Surrogate-model predictions

## Na(110) with an Ir4Si5(100) overlayer
estimated r2SCAN+rVV10 results
separation work: 1.57 J/m²

## film of Ni(111) on Ta2Si(112)
estimated r2SCAN+rVV10 results
remark: this method has passed no lab check, and failed one on pairs that react
ideal work of separation (W_sep): 4.67 J/m²

## MoP2(111) with a Cr3C2(001) overlayer
estimated r2SCAN+rVV10 results
separation work: 3.83 J/m²

## AgAuF4(100) with a K2MgH4(001) overlayer
estimated r2SCAN+rVV10 results
separation work: 0.8 J/m²

## Na3P(0001) with a ZnO(0001)B overlayer
estimated r2SCAN+rVV10 results
separation work: 2.04 J/m²

## Ac2O3(0001) with a La2O2Se(0001) overlayer
estimated r2SCAN+rVV10 results
separation work: 2.02 J/m²

## BAs(110) with a SrHg(110) overlayer
estimated r2SCAN+rVV10 results
remark: this method failed a lab check: work of separation
separation work: 1.35 J/m²

## Ca(110) with a LaPb3(110) overlayer
estimated r2SCAN+rVV10 results
separation work: 1.75 J/m²